Properties predicted by machine learning for known or invented materials:

Calculations on Sr7Nb6Cd2O24 (P-1, #2) with ML-r2SCAN shifted to the HSE06 gap yield a predicted offset of the absorption onset above the band gap of 0.264 eV.

With ML-r2SCAN shifted to the HSE06 gap, we obtain for Rb2Ag2ZrSe4 (Pm-3m, #221) a predicted offset of the absorption onset above the band gap of 0.611 eV.

With ML-r2SCAN+rVV10 shifted to the HSE06 gap, we obtain for K2Ba3Na6Te6S11 (Amm2, #38) a predicted offset of the absorption onset above the band gap of 0.396 eV.

Calculations on CuSr2US5 (Cmc21) with ML-r2SCAN shifted to the HSE06 gap yield a predicted offset of the absorption onset above the band gap of 0.146 eV.

Calculations on Ba2AmNbO6 (Fm-3m, #225) with ML-r2SCAN shifted to the HSE06 gap yield a predicted offset of the absorption onset above the band gap of 0.172 eV.

Calculations on NdGdS3 (Pnma) with ML-r2SCAN shifted to the HSE06 gap + spin-orbit coupling (remark: 4f levels left out) yield a predicted offset of the absorption onset above the band gap of 0.561 eV.

With ML-r2SCAN shifted to the HSE06 gap, we obtain for Rb2CuAlO4 (P2/m) a predicted offset of the absorption onset above the band gap of 0.300 eV.

With ML-r2SCAN+rVV10 shifted to the HSE06 gap, we obtain for C5H4BaN2I5 (P21/c, #14) a predicted offset of the absorption onset above the band gap of 0.079 eV.

With ML-r2SCAN+U shifted to the HSE06 gap, we obtain for Mg2MnWO6 (R3, #146) a predicted offset of the absorption onset above the band gap of 0.049 eV.

With ML-r2SCAN+rVV10 shifted to the HSE06 gap, we obtain for KBiMgSe3 (P21/m, #11) a predicted offset of the absorption onset above the band gap of 0.307 eV.

Calculations on Fr2NaNpCl6 (Fm-3m, #225) with ML-r2SCAN+rVV10 shifted to the HSE06 gap yield a predicted offset of the absorption onset above the band gap of 0.977 eV.

With ML-r2SCAN+rVV10 shifted to the HSE06 gap, we obtain for Ba2SnTe2S2 (P21/m, #11) a predicted offset of the absorption onset above the band gap of 0.569 eV.

With ML-r2SCAN shifted to the HSE06 gap, we obtain for SrCaTiO4 (I4mm) a predicted offset of the absorption onset above the band gap of 0.620 eV.

With ML-r2SCAN shifted to the HSE06 gap, we obtain for KTaO2Se (P4mm) a predicted offset of the absorption onset above the band gap of 0.930 eV.

With ML-r2SCAN+rVV10 shifted to the HSE06 gap, we obtain for Si18H12N4Se4 (P2/c) a predicted offset of the absorption onset above the band gap of 0.262 eV.

With ML-r2SCAN+U shifted to the HSE06 gap, we obtain for NaLiLu2As4O14 (Cmc21, #36) a predicted offset of the absorption onset above the band gap of 0.421 eV.

With ML-r2SCAN+rVV10 shifted to the HSE06 gap, we obtain for CsRbCdBr4 (P21/m, #11) a predicted offset of the absorption onset above the band gap of 0.073 eV.

With ML-r2SCAN shifted to the HSE06 gap + spin-orbit coupling, we obtain for KOsBr6 (R-3m) a predicted offset of the absorption onset above the band gap of 0.115 eV.

With ML-r2SCAN shifted to the HSE06 gap, we obtain for CaZrGeO5 (C2/c, #15) a predicted offset of the absorption onset above the band gap of 0.257 eV.

Calculations on FrSbRu2SO9 (Fmmm, #69) with ML-r2SCAN+rVV10 shifted to the HSE06 gap yield a predicted offset of the absorption onset above the band gap of 0.110 eV.

Calculations on C8H23AgN2O5 (P-1, #2) with ML-r2SCAN+rVV10 shifted to the HSE06 gap yield a predicted offset of the absorption onset above the band gap of 0.234 eV.

Calculations on ordered Mg0.2Zn0.8Te (P3m1, #156) with ML-r2SCAN shifted to the HSE06 gap + spin-orbit coupling yield a predicted offset of the absorption onset above the band gap of 0.120 eV.

With ML-r2SCAN+U shifted to the HSE06 gap, we obtain for Sc2NiHfO6 (P21/c, #14) a predicted offset of the absorption onset above the band gap of 0.109 eV.

With ML-r2SCAN+rVV10 shifted to the HSE06 gap, we obtain for Al5Br6Cl4F5 (P-1, #2) a predicted offset of the absorption onset above the band gap of 0.434 eV.

With ML-r2SCAN+rVV10 shifted to the HSE06 gap, we obtain for ordered In0.125Ga0.875Sb (F-43m, #216) a predicted offset of the absorption onset above the band gap of 0.087 eV.

With ML-r2SCAN+U shifted to the HSE06 gap, we obtain for NiInCrO4 (P4122, #91) a predicted offset of the absorption onset above the band gap of 0.720 eV.

With ML-r2SCAN shifted to the HSE06 gap, we obtain for Au12Se3SF4 (P21/c, #14) a predicted offset of the absorption onset above the band gap of 0.279 eV.

With ML-r2SCAN+rVV10 shifted to the HSE06 gap, we obtain for K2CeScSe4 (P2/m) a predicted offset of the absorption onset above the band gap of 0.163 eV.

Calculations on C4H8Li2N8O10 (P-1, #2) with ML-r2SCAN shifted to the HSE06 gap yield a predicted offset of the absorption onset above the band gap of 0.055 eV.

Calculations on Si9H16ClNO5 (P-1, #2) with ML-r2SCAN+rVV10 shifted to the HSE06 gap yield a predicted offset of the absorption onset above the band gap of 0.098 eV.

With ML-r2SCAN+U shifted to the HSE06 gap, we obtain for Ni2MnV2O8 (Cmce) a predicted offset of the absorption onset above the band gap of 0.102 eV.

With ML-r2SCAN+U+rVV10 shifted to the HSE06 gap, we obtain for RbTlCoCl4 (P21/m) a predicted offset of the absorption onset above the band gap of 0.082 eV.